{"compound": "Ba3Sr2B4TeO14", "space_group": "P4/mnc", "method": "ML-r2SCAN", "high-frequency relative permittivity": 3.15}
{"compound": "Mn2Zr3C2O3", "space_group": "P3m1", "method": "ML-r2SCAN", "predicted energy gap [eV]": 0.00}
{"compound": "R-3m RbTmS2(0001) on P3221 SiO2(10-10), fit 3", "method": "ML-r2SCAN+rVV10 with HSE06 band edges", "remark": "4f levels left out", "ΔE_v (RbTmS2 relative to SiO2) [eV]": 5.43}
{"compound": "Zr12CdSr7O32", "space_group": "#8", "method": "ML-r2SCAN", "bulk elastic modulus [GPa]": 113}
{"compound": "ScAg2CsB2O6", "space_group": "#176", "method": "ML-HSE06", "high-frequency relative permittivity": 3.35}
{"compound": "Zn6ScZr8Hf3N6", "space_group": "#36", "method": "ML-r2SCAN", "ħω_p [eV]": 2.40}
{"compound": "rhombohedral Zr3O (10-11) with a cubic Ba2MgWO6 (100) overlayer", "method": "ML-r2SCAN+rVV10", "remark": "this method failed a lab check", "separation work [J m⁻²]": 3.25}
{"compound": "CoSb15Sn16Te48", "space_group": "#146", "method": "ML-r2SCAN+rVV10", "shear modulus μ [GPa]": 15.0}
{"compound": "In0.25Ga0.75Sb/AlAs0.3125Sb0.6875 on GaAs(001)", "method": "ML-HSE06 + SOC", "remark": "this method failed a lab check", "ΔE_v (In0.25Ga0.75Sb relative to AlAs0.3125Sb0.6875) [eV]": 0.84}
{"compound": "Pt3Ti/amorphous SiO2 interface", "method": "ML-r2SCAN", "remark": "a learned potential made the glass; this method failed a lab check", "effective work function (EWF) [eV]": 4.68}
{"compound": "Ti3Zn/amorphous ZrO2 interface", "method": "ML-r2SCAN", "remark": "a learned potential made the glass", "work of separation W_sep without relaxation [J m⁻²]": 4.03}
{"compound": "ScTiAsP", "space_group": "P4/nmm", "method": "ML-r2SCAN+rVV10", "predicted energy gap [eV]": 0.00}
{"compound": "chalcopyrite-type BeSiP2", "system": "point defect Pr_Si, at the allowed chemical potentials that minimize its formation energy", "method": "ML-r2SCAN with HSE06 band edges", "remark": "further charges may be stable", "defect formation enthalpy with the Fermi energy at midgap [eV]": 3.59}
{"compound": "AmCrTeO6", "space_group": "#163", "method": "ML-HSE06", "high-frequency relative permittivity": 4.16}
{"compound": "cadmium germanium diarsenide", "space_group": "#122", "system": "point defect As_i", "method": "ML-HSE06", "remark": "further charges may be stable", "E(1+/0) - E_VBM [eV]": 0.48}
{"compound": "monolayer InSe on Tl(10-10)", "method": "ML-r2SCAN+rVV10", "ideal work of separation (unrelaxed) [J m⁻²]": 0.36}